Learned estimates of DFT results for materials that may not exist (not simulated directly):

intermetallic VWRhPt [P4mm, No. 99]
functional: ML-DFT-r2SCAN
plasma frequency: 5.25 eV

calcium rhodium arsenide (Ca2Rh3As) [R-3m, No. 166]
functional: ML-DFT-r2SCAN
plasma frequency: 4.06 eV

intermetallic Pt4CuZn5 [P4/mmm, No. 123]
functional: ML-DFT-r2SCAN
plasma frequency: 6.92 eV

RuCo14FeNb6Hf2 [R-3, No. 148]
functional: ML-DFT-r2SCAN
plasma frequency: 1.99 eV

intermetallic Sr2MgCu [Amm2, No. 38]
functional: ML-DFT-r2SCAN
plasma frequency: 3.90 eV

intermetallic LaCoZn2Ga [P4/mmm, No. 123]
functional: ML-DFT-r2SCAN
plasma frequency: 2.93 eV

lanthanum rhenium silicide (LaRe2Si2) [Imma, No. 74]
functional: ML-DFT-r2SCAN
plasma frequency: 2.47 eV

intermetallic Ca2Cu3Zn8Ga6 [R-3m, No. 166]
functional: ML-DFT-r2SCAN
plasma energy in r2SCAN: 4.43 eV